Within ML-r2SCAN+rVV10 with HSE06 band edges, the Mo (100)/1L-SnS contact (remark: this method failed a lab check) is found to have an n-type barrier height of 0.81 eV.
the PdBi2/1L-PdSe2 contact was studied in ML-r2SCAN+rVV10 with HSE06 band edges (remark: this method failed a lab check), where its n-type barrier height equals 0.62 eV.
the Ca2N/1L-PbI2 contact was studied in ML-r2SCAN+rVV10 with HSE06 band edges (remark: this method failed a lab check), where its n-type barrier height equals 0.85 eV.
the Os (10-10)/1L-GeSe contact was studied in ML-r2SCAN+rVV10 with HSE06 band edges (remark: this method failed a lab check), where its n-type barrier height equals 0.76 eV.
Within ML-r2SCAN+rVV10 with HSE06 band edges, the CuZn (110)/1L-MoSi2N4 contact (remark: this method failed a lab check) is found to have an n-type barrier height of 0.86 eV.
the CoSi2 (111)/1L-MoTe2 contact was studied in ML-r2SCAN+rVV10 with HSE06 band edges (remark: this method failed a lab check), where its n-type barrier height equals 1.08 eV.
the TiC (100)/1L-ZrS2 contact was studied in ML-r2SCAN+rVV10 with HSE06 band edges (remark: this method failed a lab check), where its n-type barrier height equals 0.30 eV.
the Cd (0001)/1L-MoSi2N4 contact was studied in ML-r2SCAN+rVV10 with HSE06 band edges (remark: this method failed a lab check), where its n-type barrier height equals 0.08 eV.
the Ti3C2Cl2/1L-SnSe2 contact was studied in ML-r2SCAN+rVV10 with HSE06 band edges (remark: this method failed a lab check), where its n-type barrier height equals 0.19 eV.
Within ML-r2SCAN+rVV10 with HSE06 band edges, monolayer antimonene on HfTe2 (remark: this method failed a lab check) is found to have an n-type barrier height of 1.39 eV.
Within ML-r2SCAN+rVV10 with HSE06 band edges, the Co (0001)/1L-HfSe2 contact (remark: this method failed a lab check) is found to have an n-type barrier height of 0.20 eV.
Within ML-r2SCAN+rVV10 with HSE06 band edges, the Ir (100)/1L-WSSe (Se side down) contact (remark: this method failed a lab check) is found to have an n-type barrier height of 1.12 eV.
the Au (100)/1L-PtTe2 contact was studied in ML-r2SCAN+rVV10 with HSE06 band edges (remark: this method failed a lab check), where its n-type barrier height equals 0.79 eV.
Within ML-r2SCAN+rVV10 with HSE06 band edges, the Rh (100)/1L-SnO contact (remark: this method failed a lab check) is found to have an n-type barrier height of 2.08 eV.
the Ru (11-20)/1L-WS2 contact was studied in ML-r2SCAN+rVV10 with HSE06 band edges (remark: this method failed a lab check), where its n-type barrier height equals 0.93 eV.
Within ML-r2SCAN+rVV10 with HSE06 band edges, the Nb2CS2/1L-MoSi2N4 contact (remark: this method failed a lab check) is found to have an n-type barrier height of 1.90 eV.